Estimates, from a fitted model

Columns: ML-estimated band-gap energy [electronvolts]; ML-estimated enthalpy of formation from the elements [eV/atom]; ML-estimated Debye temperature [K]
CaSc2S3.97Se0.03 is 2.46, -2.25, 392
Ca6SeTe5 is 3.54, -1.95, 255
Rb5GeAs3 is 0.95, -0.52, 149
K2.6Rb0.4AgSn3Se8 is 1.77, -0.75, 160
BaRuO2.82S0.18 is 0.28, -2.08, 344
In0.8Ga0.2As0.71P0.29 is 0.86, -0.34, 271
CsGa(SnTe3)2 is 1.06, -0.49, 138
SnTlS2 is 1.52, -0.46, 165
N4Ti3 is 0.89, -1.55, 768
ZnTl4Cl6 is 3.92, -1.15, 130
Ga0.26In0.74As0.78Sb0.22 is 0.39, -0.26, 248
ZnCu2Sn0.6Ge0.4S4 is 1.69, -0.58, 322
Cs2NaYbBr6 is 3.22, -2.13, 141
Al2Ag2Sb2S3Cl8 [P-62c, no. 190] is 2.72, -1.05, 160
GaB3O6 is 6.10, -2.58, 684
In2GePbSe6 is 1.64, -0.51, 173
Ge5Sb4 is 0.58, -0.02, 251
Ge0.01Te0.99Pb0.98S0.02 is 0.31, -0.36, 167
Gd4.9Tb0.1AgS8 is 2.27, -2.06, 270
Na2TiAg2S4 is 2.07, -0.99, 231
Sr2CdSi2S6O is 3.79, -1.69, 293
Ba6PtO8 is 2.28, -2.53, 282
KLa2Rb3Te5 is 2.24, -1.50, 145
Na2BeGeSe4 is 2.61, -0.89, 221
AgB3O5 [P2_12_12_1, no. 19] is 4.10, -2.22, 406
Zn0.97Cd0.03Te is 2.24, -0.60, 223
Cs5As5Se12 is 1.71, -0.66, 123
BaGa2Sn0.22Si0.78Se6 is 2.58, -1.08, 215
ErCd3As3 is 0.55, -0.55, 226
Ga2Hg0.95Zn0.05Se4 [I-4, no. 82] is 1.93, -0.62, 209
Cs5Sn0.04Ge0.96P3 is 1.27, -0.52, 128
Sr2OsNiO6 is 0.62, -2.12, 347